Rough figures, taken from calculations and perturbed at random

approximate HSE06 hybrid DFT gives Ca_Ga–Mn_Ga in hexagonal gallium nitride a trap level Et − Ev (-/2-) of 2.2 eV.
approximate r2SCAN meta-GGA gives diffusion of interstitial In in rock-salt magnesium oxide (singly positive) a 3D migration barrier of 0.85 eV.
approximate r2SCAN meta-GGA gives diffusion of interstitial Br in zinc-blende ZnS (singly negative) a 3D migration barrier of 0.11 eV.
approximate HSE06 hybrid DFT predicts that Sn on Hf's site next to interstitial Cu in monoclinic HfO2 (P21/c) has a trap level Et − Ev (3+/2+) of 0.83 eV.